compound  space group  case  method  remark  result
Cs2KAuO2  P6522  -  ML-r²SCAN  without LO-TO splitting  highest optical phonon frequency at Γ 553 1/cm
Gd2NiO4  I4/mmm  (0 0 1) face, from the bulk band edges  ML-r2SCAN+U  -  ionization potential 4.74 eV
cubic ErSb(100)/hexagonal ZnS(0001)A [4H polytype] junction  -  -  ML-r2SCAN+rVV10  this method failed a lab check  work of separation 0.88 J m-2
junction between Zn0.3125Cd0.6875S0.6875Te0.3125 and CdS1−xSex (x = 0.0625) on GaAs(001)  -  -  ML-HSE06+SOC  this method failed a lab check  conduction band offset ΔEc (positive if lower in Zn0.3125Cd0.6875S0.6875Te0.3125) -0.32 eV
alpha-gallium germanium telluride  -  (01-12) face  ML-r2SCAN+rVV10  -  ionization potential 5.01 eV
TiCuAgZn  F-43m  -  ML-r²SCAN  -  shear modulus 37.3 GPa
SrCuSn4  P21/m  -  ML-r²SCAN  -  estimated energy band gap 0.00 eV
SiAs2Se7  P1  temperature: 300  ML-r2SCAN+rVV10  -  isotopically pure average lattice thermal conductivity at 300 K (r2SCAN, BTE) 0.87 W/mK
amorphous Al0.61Si0.3La0.09O1.65  -  -  an ML model of a learned potential  -  mass density ρm 3.07 g/cc
Ba2Sr2LiH9C5  P1  temperature: 300  ML-r2SCAN+rVV10  -  isotopically pure average lattice thermal conductivity at 300 K (r2SCAN, BTE) 1.51 W/mK
NaCu5  P6/mmm  -  ML-r²SCAN  -  ΔEf 0.08 eV atom⁻¹
B16Cs12O3  P21  -  ML-r2SCAN+rVV10  -  hole effective mass mp* 6.1 mₑ
Hf19Al2Mo3N24  Pm-3m  -  ML-r²SCAN  -  ΔEf -1.61 eV atom⁻¹
rhombohedral TlErS2(0001) on a cubic SrF2(111) substrate, lattice match 3  -  -  ML-r2SCAN+rVV10 with HSE06 band edges  4f levels left out  valence band offset ΔEv (positive if lower in SrF2) 5.40 eV
TiCu3  P42/mnm  -  ML-r2SCAN+rVV10  -  B0 160 GPa
ordered HgSe0.5Te0.5  I-42d  Te–Se exchange defect, charge: 0  ML-r2SCAN+rVV10  -  formation energy of a close antisite pair 0.17 eV